Surrogate-model predictions

- ZrSiO<sub>4</sub> (space group I4<sub>1</sub>/amd, no. 141), migration of the Pt interstitial, zircon-type, net charge 0: ML-DFT-r2SCAN migration barrier 0.63 eV
- La<sub>2</sub>O<sub>3</sub> (space group P-3m1, no. 164), migration of the I<sub>O</sub>–V<sub>O</sub> pair, hexagonal, singly positive: ML-estimated DFT-r2SCAN migration barrier 2.94 eV
- HfSiO<sub>4</sub> (space group I4<sub>1</sub>/amd, no. 141), migration of the Y interstitial, zircon-type, triply positive: ML-DFT-r2SCAN migration barrier 1.09 eV
- ZnO (space group P6<sub>3</sub>mc, no. 186), migration of the H interstitial, wurtzite, singly negative: surrogate DFT-HSE06 migration barrier 1.04 eV
- BN (space group P63/mmc), Cu migration by the interstitial mechanism, hexagonal, charge +2: estimated DFT-HSE06 migration barrier 0.36 eV
- GaN (space group P6<sub>3</sub>mc, no. 186), migration of the Br<sub>N</sub>–V<sub>N</sub> pair, wurtzite, singly positive: ML-estimated DFT-HSE06 migration barrier 4.4 eV
- LaAlO<sub>3</sub> (space group R-3c, no. 167), migration of the Si interstitial, rhombohedral, net charge +4: ML-predicted DFT-HSE06 migration barrier 2.24 eV
- AlAs (space group F-43m), Se migration by the interstitial mechanism, zinc-blende, charge 0: ML-estimated DFT-r2SCAN migration barrier 1.18 eV